Surrogate-model predictions

formula, functional, remark, ideal work of separation [J/m^2]
Fd-3m Bi2Ir2O7(100) on P42/mnm IrO2(110), ML-r2SCAN+rVV10, -, 1.83
cubic PdCu3(100)/SiO2(101) (I-42d), ML-r2SCAN+rVV10, this method failed a lab check: work of separation, 1.98